Estimated by a model fitted to DFT

When Pnma TiSi(110) on P6/mmm TiB2(10-12) is calculated with ML-predicted r2SCAN+rVV10, the work of separation W$_{sep}$ is 3.19 J m⁻². We ran ML-predicted r2SCAN+rVV10 on hexagonal WC (10$\bar{1}$1)/orthorhombic Ni$_2$Si (001) and found that its work of separation W$_{sep}$ is 4.96 J m⁻². We ran ML-predicted r2SCAN+rVV10 on Pm-3m ZrRh3(100) on Pnma NiGe(001) and found that its work of separation W$_{sep}$ is 3.88 J m⁻². When the interface between Ag (111) and NbB (111) (CrB type) is calculated with ML-predicted r2SCAN+rVV10 (remark: this method has passed no lab check, and failed one on pairs that react), the work of separation W$_{sep}$ is 2.46 J m⁻². When hexagonal Er (0001)/tetragonal IrO$_2$ (110) is calculated with ML-predicted r2SCAN+rVV10, the work of separation W$_{sep}$ is 5.91 J m⁻². We ran ML-predicted r2SCAN+rVV10 on the interface between CuAu (101) and TiO$_2$ (001) (brookite structure) (remark: this method failed a lab check: a work of adhesion's change between two substrates) and found that its work of separation W$_{sep}$ is 0.81 J m⁻². We ran ML-predicted r2SCAN+rVV10 on hexagonal WSe$_2$ (0001)/orthorhombic Ag$_2$GeS$_3$ (010) and found that its work of separation W$_{sep}$ is 0.32 J m⁻². When trigonal TiSe$_2$ (0001)/cubic Ti$_2$C (111) is calculated with ML-predicted r2SCAN+rVV10, the work of separation W$_{sep}$ is 3.18 J m⁻². When P63/mmc C(0001) on P212121 ZnO2H2(010) is calculated with ML-predicted r2SCAN+rVV10 (remark: this method failed a lab check: work of separation), the work of separation W$_{sep}$ is 0.32 J m⁻². When cubic ScPd$_3$ (110)/orthorhombic MoO$_3$ (100) is calculated with ML-predicted r2SCAN+rVV10 (remark: this method failed a lab check: work of separation), the work of separation W$_{sep}$ is 2.2 J m⁻². When tetragonal Pd$_4$Se (001)/4H SiC (11$\bar{2}$0) is calculated with ML-predicted r2SCAN+rVV10 (remark: this method failed a lab check: work of separation), the work of separation W$_{sep}$ is 3.5 J m⁻². When cubic NdCd (111)/cubic Si (100) is calculated with ML-predicted r2SCAN+rVV10 (remark: this method failed a lab check: work of separation), the work of separation W$_{sep}$ is 2.75 J m⁻². When Fm-3m Cu(111) on P63/mmc ScAl3C3(0001) is calculated with ML-predicted r2SCAN+rVV10 (remark: this method failed a lab check: work of separation), the work of separation W$_{sep}$ is 1.65 J m⁻². We ran ML-predicted r2SCAN+rVV10 on cubic BaMoO$_3$ (111)/cubic Na (110) and found that its work of separation W$_{sep}$ is 0.96 J m⁻². When RuAl(110) on NaTaO3(001) (orthorhombic perovskite structure) is calculated with ML-predicted r2SCAN+rVV10 (remark: this method failed a lab check: a work of adhesion's change between two substrates), the work of separation W$_{sep}$ is 1.41 J m⁻². We ran ML-predicted r2SCAN+rVV10 on the interface between Rh (111) and Ta-terminated TaN (0001) (ε-TaN structure) (remark: this method has passed no lab check, and failed one on pairs that react) and found that its work of separation W$_{sep}$ is 6.81 J m⁻². When F-43m ZnSe(110) on I-42d CuBSe2(101) is calculated with ML-predicted r2SCAN+rVV10, the work of separation W$_{sep}$ is 0.65 J m⁻². When P42/mnm V8N(100) on Fm-3m NaCl(100) is calculated with ML-predicted r2SCAN+rVV10 (remark: this method failed a lab check: work of separation), the work of separation W$_{sep}$ is 0.56 J m⁻². We ran ML-predicted r2SCAN+rVV10 on hexagonal CdS (0001)A/cubic BeTe (111)B and found that its work of separation W$_{sep}$ is 1.36 J m⁻². When the interface between Be (0001) and LaPO$_4$ (001) (monazite type) is calculated with ML-predicted r2SCAN+rVV10 (remark: this method failed a lab check: a work of adhesion's change between two substrates), the work of separation W$_{sep}$ is 0.66 J m⁻². We ran ML-predicted r2SCAN+rVV10 on cubic TiIr$_3$ (100)/orthorhombic HfGe$_2$ (001) and found that its work of separation W$_{sep}$ is 4.42 J m⁻². When the interface between La (001) and Si$_3$N$_4$ (0001) (β-silicon nitride structure) is calculated with ML-predicted r2SCAN+rVV10 (remark: this method failed its lab check), the work of separation W$_{sep}$ is 2.62 J m⁻². We ran ML-predicted r2SCAN+rVV10 on cubic MgO (100)/rhombohedral RbYS$_2$ (0001) and found that its work of separation W$_{sep}$ is 0.18 J m⁻². We ran ML-predicted r2SCAN+rVV10 on tetragonal FeGa$_3$ (001)/cubic PbSe (100) and found that its work of separation W$_{sep}$ is 0.9 J m⁻². We ran ML-predicted r2SCAN+rVV10 on rhombohedral LaCuO$_3$ (01$\bar{1}$2)/tetragonal Cs$_2$HgO$_2$ (110) (remark: this method failed a lab check: work of separation) and found that its work of separation W$_{sep}$ is 0.81 J m⁻². When hexagonal YbSi$_2$ (10$\bar{1}$1)/W (111) [Im$\bar{3}$m] is calculated with ML-predicted r2SCAN+rVV10, the work of separation W$_{sep}$ is 3.78 J m⁻². We ran ML-predicted r2SCAN+rVV10 on cubic Ag (110)/tetragonal Tb$_2$O$_2$Te (102) (remark: this method failed a lab check: work of separation) and found that its work of separation W$_{sep}$ is 0.98 J m⁻². When monoclinic ZnWO$_4$ (110)/tetragonal Cs$_2$HgO$_2$ (001) is calculated with ML-predicted r2SCAN+rVV10, the work of separation W$_{sep}$ is 0.51 J m⁻². When hexagonal NbAu$_2$ (11$\bar{2}$0)/hexagonal MoP (0001) is calculated with ML-predicted r2SCAN+rVV10, the work of separation W$_{sep}$ is 4.56 J m⁻². We ran ML-predicted r2SCAN+rVV10 on cubic RuAl (100)/orthorhombic K$_2$Se$_3$ (010) (remark: this method failed a lab check: work of separation) and found that its work of separation W$_{sep}$ is 3.26 J m⁻². We ran ML-predicted r2SCAN+rVV10 on cubic MgSe (100)/cubic KZnF$_3$ (110) and found that its work of separation W$_{sep}$ is 0.78 J m⁻². We ran ML-predicted r2SCAN+rVV10 on Pm-3m SrTiO3(110) on I4/mmm Th2N2Te(103) and found that its work of separation W$_{sep}$ is 1.43 J m⁻².